Estimates, from a fitted model

# ML-estimated volume per atom [Å³]; ML-estimated melting temperature T_m [K]; ML-estimated Debye temperature θ_D [kelvin]
CaHN: 12.37, 1089, 470
ytterbium zinc germanide Yb2Zn3Ge2: 19.37, 1187, 260
CsSiTi2H3S8: 21.5, 813, 240
CuC2Se2N2: 19.12, 514, 190
SrEuGe2O6: 13.98, 1564, 390
Gd2CrS3O12 (P-1): 13.08, 1234, 370
La2MnSe5Sr: 26.1, 1666, 220
CuH8C4TaIO: 12.16, 592, 230
Br9MnNa2Nb: 30.1, 635, 130
GeIrPd: 14.57, 1434, 250
NiSi2HBF3: 13.62, 636, 340
B3N8: 11.90, 621, 440
iron palladium oxide FePdO2: 11.30, 1685, 430
Tl2BaCoSb2O8: 15.76, 1398, 270
DyMg0.25Cd0.75 intermetallic: 25.9, 1301, 210
H6NiC4O4: 9.46, 514, 370
GaKO7P2: 12.96, 1278, 470
SmISb2O9: 14.14, 1289, 330
YbIr3 intermetallic (Pm-3m): 16.09, 2122, 230
NaSrEuGe3O9: 13.89, 1570, 400
strontium iridium oxide Sr7Ir6O19 (C2/m): 12.80, 1766, 330
LaTe2H5O8: 12.37, 792, 280
C7H4I4FGaO: 19.93, 574, 150
copper titanium sulfide CuTiS2: 16.73, 1318, 340
lead mercury selenide Pb0.85Hg0.15Se: 28.3, 1138, 160
Al6C3P2: 13.60, 1970, 690
lithium titanium manganese oxide Li2TiMn3O9: 9.61, 1487, 610
CSCl0.05N0.95OF5: 13.61, 243, 190
BaGeLi: 27.9, 1190, 220
ErSiPt2: 17.07, 1976, 280
Mn0.931Co0.049Fe0.01Hf0.97Tb0.04B2O6: 10.30, 1645, 530
SnNiTl2 intermetallic: 22.2, 709, 170